Within ML-DFT-r2SCAN, Sr2Ca2Dy6ZnGa10Sn (space group P-6m2) is found to have a plasma frequency of 2.31 eV.